Estimates from a network trained on simulations for known or invented materials:

ML-DFT (r2SCAN) gives thorium aluminum germanide (ThAlGe) (I41md, No. 109) a bulk resistivity × electron mean free path of 70 ×10⁻¹⁶ Ω m². ML-r2SCAN+rVV10 gives intermetallic BaY3Ir (Cmc21, No. 36) a bulk resistivity × electron mean free path of 40.0 ×10⁻¹⁶ Ω m². ML-DFT (r2SCAN) gives intermetallic Mg5Ag5Y2 (C2/m, No. 12) a bulk resistivity × electron mean free path of 16.2 ×10⁻¹⁶ Ω m². ML-DFT (r2SCAN) gives intermetallic Ni5PdAl2 (R-3m, No. 166) a bulk resistivity × electron mean free path of 12.7 ×10⁻¹⁶ Ω m². ML-DFT (r2SCAN) predicts that calcium chromium carbide (CaCrC2) (Pnma, No. 62) has a bulk resistivity × electron mean free path of 31.1 ×10⁻¹⁶ Ω m². ML-DFT (r2SCAN) gives Ca2PtGe2 (C2/m) a bulk resistivity × electron mean free path of 25.6 ×10⁻¹⁶ Ω m². ML-DFT (r2SCAN) gives SnRhCuAl (F-43m) a bulk resistivity × electron mean free path of 11.2 ×10⁻¹⁶ Ω m². ML-DFT (r2SCAN) gives calcium iron silicide (CaFe3Si2) (P6/mmm, No. 191) a bulk resistivity × electron mean free path of 34.7 ×10⁻¹⁶ Ω m². ML-DFT (r2SCAN) gives barium tin germanide (Ba6SnGe12) (Cmcm, No. 63) a bulk resistivity × electron mean free path of 41.8 ×10⁻¹⁶ Ω m². ML-DFT (r2SCAN) gives W4ZnCr5 (P4/mmm) a bulk resistivity × electron mean free path of 25.4 ×10⁻¹⁶ Ω m². ML-DFT (r2SCAN) gives KSn2Ge3 (Pbam) a bulk resistivity × electron mean free path of 50.0 ×10⁻¹⁶ Ω m². ML-DFT (r2SCAN) predicts that Mg2FeAl9 (P4/mmm) has a bulk resistivity × electron mean free path of 14.1 ×10⁻¹⁶ Ω m².